Compound & Space group & Case & Functional & Remark & Result \\
\hline
a-Se$_{0.46}$Ge$_{0.3}$Si$_{0.13}$Te$_{0.11}$ & - & - & an ML model of a learned potential & - & mass density (ρ) 4.23 g/cm3 \\
YWN$_{3}$ & C2/c & $\mathrm{Cu_{Y}}$, optimal growth conditions for forming the defect & ML-r²SCAN with HSE06 band edges & further charges may be stable & formation energy for E$_{F}$ in the middle of the band gap 4.25 eV \\
Zr$_{3}$TaWN$_{3}$ & P4/nmm & - & ML-DFT-r2SCAN & - & electron-phonon resistivity at 300 K 19.5 μΩ-cm \\
Ca$_{2}$Mg$_{2}$ThSi$_{3}$O$_{12}$ & I4$_{1}$/acd & - & ML-DFT-HSE06 & - & estimated VBM–CBM gap 6.35 eV \\
CsTlV$_{4}$O$_{10}$ & Imm2 & - & ML-r²SCAN+U & - & effective mass of holes 12.6 m_e \\
In$_{2}$O$_{2}$(TeO$_{3}$) & P2$_{1}$/c & - & ML-DFT-r2SCAN & - & average linear thermal expansion coefficient at room temperature 7.3 ppm/K \\
Ba$_{4}$Zn$_{3}$In$_{2}$GeTe$_{2}$P$_{12}$ & Pmm2 & - & ML-DFT-r2SCAN & - & bulk modulus B 52 GPa \\
Na$_{2}$Li$_{2}$Mg$_{3}$Sn$_{4}$O$_{13}$ & P$\bar{1}$ & - & ML-DFT-r2SCAN & - & effective mass of holes 5.0 m_e \\
ScAg on β-Ga2O3(100) & - & - & ML-r²SCAN with HSE06 band edges & this method failed a lab check & electron injection barrier 0.02 eV \\
PdUS3 & Pnma & - & ML-DFT-HSE06 & - & estimated VBM–CBM gap 0.98 eV \\
C2/c YNbO$_{4}$ (22$\bar{1}$) covered by P$\bar{6}$m2 NbN (10$\bar{1}$0) & - & - & ML-r²SCAN+rVV10 & this method failed a lab check & work of separation per unit area 1.37 J/m² \\
CuZn (110) on wolframite-structured InTaO$_{4}$ (010) & - & - & ML-r²SCAN+rVV10 & this method failed a lab check & interface separation energy 1.18 J/m² \\